Learned estimates of DFT results for real and hypothetical materials:

Al₃CrBTe [No. 12]; ML-r2SCAN meta-GGA; α_s (opaque sample): 53 %
LaAcO2(O2) [C2/m]; ML-r²SCAN+rVV10; universal anisotropy index A^U: 1.0
NpH₂O [No. 194]; ML-r2SCAN meta-GGA; electron mass m* in the basal (ab) plane: 4 m0
ordered Rb₀.₈Cs₀.₂Cl [No. 79]; ML-r²SCAN+rVV10 shifted to the HSE06 gap; refractive index perpendicular to the c axis at 589 nm: 1.6